| crystal | space group | case | method | remark | result |
|---|---|---|---|---|---|
| cubic yttrium carbide YC | Fm3̄m, no. 225 | (110) surface | ML-DFT-r2SCAN | - | adsorption energy of F by r2SCAN -2.7 eV |
| BaPbHf2(BO3)4 | R-3c | - | ML-DFT-r2SCAN | - | formation energy -3.0 eV/atom |
| rhombohedral alumina(0001) on cubic barium stannate (100) | - | - | ML-r2SCAN+rVV10 with HSE06 band edges | - | valence offset (film less substrate) -0.6 eV |
| cubic lanthanum monotelluride (100) contact to tetragonal strontium tungstate (001) | - | - | ML-r2SCAN+rVV10 with HSE06 band edges | this method failed a lab check | electron barrier 0.5 eV |
| Ti2MoAl | P4/mmm | (112) surface | ML-DFT-r2SCAN | - | work function 4.3 eV |
| tetragonal Ga₂SiTe | I4̄2d, no. 122 | Te_Ga defect | ML-DD-RSH-CAM | further charges may be stable | transition level above valence band (0/-1) 0.6 eV |
| ReO3 on ZnO(10-10) | - | - | ML-r2SCAN with HSE06 band edges | this method failed a lab check | electron barrier 1.1 eV |
| tetragonal lithium hydroxide (001) on hexagonal molybdenum diselenide (0001) | - | - | ML-r2SCAN+rVV10 with HSE06 band edges | - | valence offset (film less substrate) -1.0 eV |
| orthorhombic nickel monosilicide (111) contact to tetragonal bismuth oxyselenide (101) | - | - | ML-r2SCAN+rVV10 with HSE06 band edges | this method failed a lab check | electron barrier -0.5 eV |
| Cd₀.₈₇₅Zn₀.₁₂₅Se/Ga₀.₃₇₅Al₀.₆₂₅Sb (substrate: InP(001)) | - | - | ML-HSE06+SOC | this method failed a lab check | electron barrier from the first layer into the second 1.0 eV |
| Y3NiHfN5 | C2/m | (31-1) surface | ML-DFT-r2SCAN | - | surface energy 1.2 J/m2 |
| tetragonal Sm₂O₂Te(101) on cubic cobalt aluminate (111) | - | - | ML-r2SCAN+rVV10 with HSE06 band edges | 4f levels left out | valence offset (film less substrate) 1.7 eV |